Rough figures, taken from calculations and perturbed at random

1. baddeleyite-type hafnium oxide, (Li(i)–Zr(Hf)) defect complex: approximate HSE06 (remark: some electrons of Zr_Hf–Li_i(0) may be the host's own) binding energy Eb for Zr(Hf)⁰ + Li(i)⁰ ⇌ (Zr(Hf)-Li(i))⁰ (> 0 is attractive) 0.19 eV